Machine-learning estimates, not calculations

Calculations on the chlorine–iodine complex (Clᵢ–I_Si) in diamond cubic Si with ML-hybrid DFT (HSE06) yield a binding energy ((I_Si–Clᵢ)• formed from I_Si× + Clᵢ•, energy released on pairing) of 1.14 eV. Calculations on the cobalt–arsenic complex (Co_C–As_Si) in 4H-SiC in P6₃mc with surrogate hybrid DFT (HSE06) yield a binding energy ((As_Si–Co_C)• formed from As_Si• + Co_C×, energy released on pairing) of 0.71 eV. With estimated hybrid DFT (HSE06), we obtain for the chromium–titanium complex (Crᵢ–Ti_Hf) in monoclinic HfO₂ in P2₁/c a binding energy (EF at midgap, energy released on pairing) of 0.47 eV. Calculations on the beryllium–chlorine complex (Beᵢ–Cl_O) in alpha-Al₂O₃ with estimated hybrid DFT (HSE06) yield a binding energy (neutral pair from neutral constituents, energy released on pairing) of 0.65 eV. With ML-hybrid DFT (HSE06), we obtain for N on O's site next to interstitial O in α-quartz SiO2 in P3221 a binding energy ((N_O–Oᵢ)× formed from N_O× + Oᵢ×, energy released on pairing) of 2.02 eV.